Surrogate-model predictions for real and hypothetical materials (not first-principles results):

Within ML-r2SCAN+rVV10, Cs2LaPaSe4 in P2/m is found to have a predicted band gap of 0.00 eV.